Surrogate-model predictions for materials that may not exist:

Calculations on an amorphous SiO2/HfO2 stack with an oxide layer whose cations are 75% ytterbium and 25% europium with ML-r²SCAN (remark: a learned potential made the glass; this method failed a lab check; the HfO2 is largely crystalline) yield a threshold-voltage change (ΔVTH) of -0.30 V.